Rough figures, taken from calculations and perturbed at random.

For the vacancy-C pair (VO–CO) in α-quartz silica (P3221, trigonal) (remark: C_O–v_O(0) has rearranged away from the named sites), the binding energy of the complex (positive means attraction) for neutral pair from neutral constituents expected from approximate HSE06 hybrid DFT is about 1.43 eV.
Approximate r2SCAN+rVV10 rigid work of separation for 1L-SnS contacted by ZrN(100): about 0.7 J/m^2.
Result for a vertical InOCl/WSi2N4 heterostructure of monolayers (remark: this method failed a lab check: barrier for holes), approximate r2SCAN+rVV10 with HSE06 band edges level, VBO (WSi2N4 − InOCl): about 2.99 eV.
The approximate r2SCAN+rVV10 data give the work of separation (WoS) for hexagonal WSe2(0001) deposited on tetragonal Sm2O2Te(101) as about 0.91 J/m^2.
The predicted lowest energy found at a separation of 5.68 Å relative to the nearest-neighbor pair (charge state +1) for the Sb-C pair (SbGe–CGe) in germanium, using approximate r2SCAN meta-GGA, is -0.09 eV.
For As for Ge in plane 5 (site 3, with 3 Ge and 1 Si as neighbours) at a contact of amorphous Ti0.50(Si,Ge)0.50 on Si0.5Ge0.5, sample 9, we find the approximate HSE06 with spin–orbit coupling change in electron barrier height (ΔΦB,n) to be -0.9 eV.
Modelling the vacancy-vacancy pair (VSi–VO) in sinoite (disilicon dinitride oxide) (remark: v_O–v_Si(-3) may not be converged) with approximate PBE0, one finds that the (3−/2−) defect level above the top of the valence band is about 4.85 eV.
Based on approximate r2SCAN+rVV10, the rigid work of separation for monolayer GeSe on TiS2 is estimated at about 0.20 J/m^2.
In approximate r2SCAN+rVV10 with HSE06 band edges, the CBO (GaN − Lu2O3) associated with cubic GaN(100)/cubic Lu2O3(100) is -1.17 eV.
This section concerns the O-Cl pair (O_i–Cl_O) in monoclinic zirconia (P21/c, monoclinic), whose metastable (+/2+) defect level below the bottom of the conduction band in approximate HSE06 hybrid DFT is about 4.68 eV.
Turning to the AlN/GaN(0001) heterojunction with an interfacial P_N defect (0.71×10¹⁴ per cm²), the approximate r2SCAN meta-GGA bulk-to-interface segregation energy ΔE_seg (GaN bulk reference) amounts to about 0.04 eV.
For a system consisting of interfacial Sc occupying Al or Ga lattice sites in the Al0.25Ga0.75As/GaAs(001) heterostructure (1.56×10¹⁴ per cm²), the approximate r2SCAN meta-GGA energy change on moving the impurity from the interior of GaAs to the interior of Al0.25Ga0.75As is -0.1 eV.
For substitutional N on the Si site at the GaP/Si(001) interface (1.69×10¹⁴ per cm²) (remark: another sort of site lies lower), approximate r2SCAN meta-GGA gives the segregation energy relative to bulk silicon as -0.54 eV.
